formula; symmetry; theory; result
GeN2Se2O8F6; P21/c; ML-rev-vdW-DF2; formation energy per atom -1.17 eV/atom
Na2MgBr4; I4/mmm, #139; ML-r2SCAN+rVV10; hole effective mass mp* 2.09 m₀